Learned estimates of DFT results for materials that may not exist (not simulated directly).

Calculations on Ca2Rh3As3 (Immm) with ML-r²SCAN, quasi-harmonic to first order yield an average linear CTE at 300 K (r2SCAN) of 13 ppm/K.